Rough figures, taken from calculations and perturbed at random

## wurtzite GaN (space group P63mc), S_N-V_Ga complex
approximate HSE06 results
remark: S_N–v_Ga can rearrange into a lower defect
(0/-1) level measured from the valence band maximum: 1.52 eV

## monoclinic HfO2, Ti substituting for Hf as a nearest neighbour of the Y_Hf substitutional defect
approximate HSE06 results
binding energy (Fermi level at the conduction band's bottom): -0.39 eV

## quartz-type GeO2, nearest-neighbor pair of a H interstitial and Y in place of one Ge atom
approximate HSE06 results
remark: the host may rearrange around Y_Ge–H_i(-2); at or just beyond a band edge in HSE06
ε(0/-2) referenced to the valence band edge: 5.35 eV

## monoclinic ZrO2, C on O's site next to a vacancy of O
approximate HSE06 results
remark: C_O–v_O(+6) may not be converged; the host may rearrange around C_O(+4)
complex binding energy, C_O(+4) + v_O(+2) → C_O–v_O(+6): 0.17 eV

## diamond, B on C's site next to Mg on C's site
approximate HSE06 results
binding energy in the neutral charge state: 2.65 eV

## bixbyite In2O3, N on O's site next to Ti on In's site
approximate HSE06 results
remark: N_O–Ti_In(+5) may not be converged
binding energy (positive if they attract) (N_O(+4) + Ti_In(+1) → N_O–Ti_In(+5)): -1.22 eV

## germanium, nearest-neighbor pair of interstitial O and substitutional B on the Ge sublattice
approximate HSE06 results
binding energy for all-neutral constituents: 1.05 eV

## 4H-SiC, F on C's site next to interstitial O
approximate HSE06 results
binding energy (positive if they attract) (F_C(0) + O_i(0) → F_C–O_i(0)): 5.42 eV